Estimates for ideal, clean interfaces

At the ML-estimated r2SCAN+rVV10 level, cubic ZnTe(110) grown on monoclinic Cu$_2$SiS$_3$(010) shows a work of separation W$_{sep}$ of 0.21 J m-2. According to ML-estimated r2SCAN+rVV10, cubic Co$_2$MnAl(100) grown on tetragonal ZrO$_2$(001) (remark: this method failed a lab check: work of separation) has a work of separation W$_{sep}$ of 1.97 J m-2. At the ML-estimated r2SCAN+rVV10 level, cubic BaF$_2$(111) grown on monoclinic GdNbO$_4$(010) shows a work of separation W$_{sep}$ of 0.76 J m-2. At the ML-estimated r2SCAN+rVV10 level, hexagonal LaCu$_2$(10-10) grown on cubic K(110) shows a work of separation W$_{sep}$ of 0.97 J m-2. According to ML-estimated r2SCAN+rVV10, trigonal Ag$_2$F(10-10) grown on 4H SiC(10-10) (remark: this method failed a lab check: work of separation) has a work of separation W$_{sep}$ of 2.79 J m-2. At the ML-estimated r2SCAN+rVV10 level, trigonal ZrS$_2$(0001) grown on orthorhombic Cu$_2$CdSiS$_4$(010) shows a work of separation W$_{sep}$ of 0.33 J m-2. At the ML-estimated r2SCAN+rVV10 level, Pbcn FeAl3Si2(100) on C2/m AlNbO4(001) (remark: this method failed a lab check: work of separation) shows a work of separation W$_{sep}$ of 0.76 J m-2. According to ML-estimated r2SCAN+rVV10, cubic KCl(100) grown on tetragonal CaHBr(001) has a work of separation W$_{sep}$ of 0.14 J m-2.